Estimates, from a fitted model

Table. ML-estimated Debye temperature [kelvin].
Sb0.3Pt0.7: 207
Ba2LiInOsF12: 263
InSiNb: 382
Co0.48Ni0.52Zr2: 230
DySe (dysprosium monoselenide): 217
SrGdBe: 197
Hg1.92Zn0.08Os2O7: 267
Pd0.1Au0.9: 173
Ce2P3H5: 339
Ba0.99Sr0.01B6: 779
Ba3In2Y3Co3S15: 272
BaZr(PO4)2: 409
SrAl10Ni13W2: 409
Y4CBr5: 208
CeBiS3: 234
Te3As: 162